Properties predicted by machine learning for possibly hypothetical materials (not calculations):

* BaF₂ (Pnma, no. 62), oxygen replacing fluorine (O_{F}): ML-r2SCAN with HSE06 band edges (remark: further charges may be stable) transition level below conduction band (0/-1) 4.89 eV
* SnHfO₄ (Cmmm, no. 65), hafnium vacancy (V_{Hf}): ML-r2SCAN with HSE06 band edges (remark: further charges may be stable) transition level below conduction band (0/-1) 2.58 eV